Surrogate-model predictions

| compound | space group | system | theory | remark | (4−/2−) defect level above the top of the valence band [eV] |
|---|---|---|---|---|---|
| monoclinic HfO₂ | P2₁/c | Si_O–Oᵢ complex | ML-estimated HSE06 | shallow levels aren't counted | 4.3 |